Surrogate-model predictions

Calculations on Lu occupying one Hf site directly beside the Ta-on-Hf substitution in HfO2 (Pca21) with ML-HSE06 yield a binding energy of the pair in charge state -2 of -0.09 eV.